Estimates, from a fitted model

Columns: ML-estimated formation enthalpy per atom [eV atom⁻¹]; ML-estimated melting temperature [K]; ML-estimated Debye characteristic temperature [K]
PtI2 (platinous iodide) (P-3m1), -0.17, 824, 122
As2 O24 Sn6 Sr9, -2.57, 1872, 452
Bi2Se1.64Te1.36, -0.23, 919, 173
As2 Sr1, -0.82, 1307, 243
K3Li(MoO4)2, -2.23, 1067, 280
PdCl4, -0.41, 386, 166
Bi1 Br6 Fe1, -0.70, 597, 129
Br4 Nb6 O2, -1.23, 1425, 225